Estimates from a network trained on simulations for known or invented materials:

Calculations on Zn4CdS5 (Fm-3m, no. 225) with ML-r²SCAN + SOC yield a VB spin splitting of 0.00 meV.
With ML-r²SCAN + SOC, we obtain for Ga2NaRbCs4Sb4 (Cm, no. 8) a VB spin splitting of 4.04 meV.
With ML-r²SCAN + SOC, we obtain for ZnAgNaF4 (Imma, no. 74) a VB spin splitting of 0.00 meV.
With ML-r²SCAN + SOC, we obtain for RuSeS (I4mm, no. 107) a VB spin splitting of 19.06 meV.
With ML-r²SCAN + SOC, we obtain for CdLiCsS2 (Cmme, no. 67) a VB spin splitting of 0.00 meV.
With ML-r²SCAN + SOC, we obtain for ScAuS2 (P-1, no. 2) a VB spin splitting of 0.00 meV.
Calculations on Ca6As2PN (P2_1/c, no. 14) with ML-r²SCAN + SOC yield a VB spin splitting of 0.00 meV.
Calculations on AgK2CsBr4 (Cmcm, no. 63) with ML-r²SCAN + SOC yield a VB spin splitting of 0.00 meV.
With ML-r²SCAN + SOC, we obtain for Bi2Ba5O2 (Ima2, no. 46) a VB spin splitting of 8.96 meV.
With ML-r²SCAN + SOC, we obtain for Rb2KYCl6 (P21/c) a VB spin splitting of 0.00 meV.
With ML-r²SCAN + SOC, we obtain for Tl10Ge5Te6S9 (P-1) a VB spin splitting of 0.00 meV.
Calculations on ZnCaBaN2 (I4mm, no. 107) with ML-r²SCAN + SOC yield a VB spin splitting of 0.06 meV.
With ML-r²SCAN + SOC, we obtain for indium oxybromide (P2_1/c, no. 14) a VB spin splitting of 0.00 meV.
Calculations on HfAg2RbKSe4 (P2, no. 3) with ML-r²SCAN + SOC yield a VB spin splitting of 11.21 meV.
With ML-r²SCAN + SOC, we obtain for AgYCaTe2S (Cmcm, no. 63) a VB spin splitting of 0.00 meV.
With ML-r²SCAN + SOC, we obtain for HgBaSiS4 (Ama2, no. 40) a VB spin splitting of 0.07 meV.
With ML-r²SCAN + SOC, we obtain for YSc7Se12 (P21/c) a VB spin splitting of 0.00 meV.
With ML-r²SCAN + SOC, we obtain for lead tetrafluoride (I4_1/amd, no. 141) a VB spin splitting of 0.00 meV.
Calculations on CaZnSnN2 (P212121) with ML-r²SCAN + SOC yield a VB spin splitting of 0.18 meV.
Calculations on Ga2ZnCl4 (P2_1/c, no. 14) with ML-r²SCAN + SOC yield a VB spin splitting of 0.00 meV.
Calculations on SrLaCsBr6 (P312, no. 149) with ML-r²SCAN + SOC yield a VB spin splitting of 10.67 meV.
With ML-r²SCAN + SOC, we obtain for HBBr3Cl (P1, no. 1) a VB spin splitting of 11.42 meV.
Calculations on YRb3Sb2 (Ibam, no. 72) with ML-r²SCAN + SOC yield a VB spin splitting of 0.00 meV.
Calculations on AlCuMgBr6 (P312, no. 149) with ML-r²SCAN + SOC yield a VB spin splitting of 6.25 meV.